These calculated values have been blurred a little, so none is exact.

System: the La/a-ZrO2 interface (remark: a learned potential made the glass); functional: approximate DFT-r2SCAN; work per unit area to separate the interface without relaxation: 4.04 J/m2.
Note that the approximate r2SCAN+rVV10 with HSE06 band edges conduction-band offset (LaOBr minus LaOI) for 1L-LaOBr/1L-LaOI is -0.15 eV.
In approximate DFT-HSE06, the E_bind (neutral defects, positive means attraction) associated with Se on As's site next to Si on Ga's site in zinc-blende GaAs (F-43m) is about -0.42 eV.
Evaluating the energy of segregation from the bulk for the B-for-Si substitution at plane 3, site 2 (4-fold coordinated by Si) in a-Ti0.50Si0.50-on-Si contact sample 10 with approximate r2SCAN (VASP, relaxed) gives about -0.42 eV.
The approximate PBE0 number for the (−1/−2) CTL above the VBM of N on B's site next to O on N's site in h-BN (P63/mmc) (remark: some electrons of N_B–O_N(-2) may be the host's own) is about 5.1 eV.
The table lists the approximate DFT-r2SCAN E_seg (relative to bulk GaAs) for interfacial In occupying Al or Ga lattice sites in the Al0.5Ga0.5As/GaAs(001) heterostructure (areal density 1.56 × 10¹⁴ cm⁻²) as -0.02 eV.
In the case of migration of the In_Y–V_Y pair in bixbyite Y2O3 (Ia-3, cubic, triply negative), the E_mig for 3D diffusion from approximate DFT-r2SCAN is about 2.50 eV.
Going by approximate DFT-r2SCAN, the monovacancy formation energy for migration of the Au_Pt–V_Pt pair in fcc Pt (Fm-3m, cubic) should be about 0.87 eV.
What does approximate r2SCAN+rVV10 with HSE06 band edges give for the conduction-band offset (MoSTe minus MoSSe) of 1L-MoSTe/1L-MoSSe? 0.26 eV.
With the approximate r2SCAN with hybrid band edges functional, the conduction-band offset (Y0.9Ga0.1O1.5 minus 4H-SiC) for the 4H-SiC/a-Y0.9Ga0.1O1.5 interface (remark: a learned potential made the glass; this method failed a lab check: barrier for electrons) works out to about -0.21 eV.
The 2D migration barrier in the (0 0 1) plane that approximate DFT-r2SCAN assigns to K diffusing interstitially in rhombohedral YOF (R-3m, rhombohedral, singly positive) is about 2.7 eV.
With exchange and correlation described by approximate DFT-r2SCAN, the E_seg,min for Sc-doped Au at 750 K is 0.09 eV.
